Mn2Fe3Ni3 (R-3m) by ML-r2SCAN => incompressibility 164 GPa
Zr3In2SnTe6Se (P1) by ML-r2SCAN => incompressibility 25.9 GPa
tetragonal Hf4Zr2Sc3V3N12 (I-4) by ML-PBEsol => incompressibility 257 GPa
orthorhombic Rh6Ag5Ge (Cmmm) by ML-r2SCAN => incompressibility 172 GPa
tetragonal Ca2La8Bi (P4/mmm) by ML-r2SCAN => incompressibility 26.2 GPa
GaIr2O6 (Cmmm) by ML-r2SCAN => incompressibility 253 GPa
orthorhombic Ca2Sb3Al4P2 (Cmmm) by ML-r2SCAN => incompressibility 52 GPa
tetragonal Mn6O2Se (P4/m) by ML-r2SCAN+rVV10 => incompressibility 70 GPa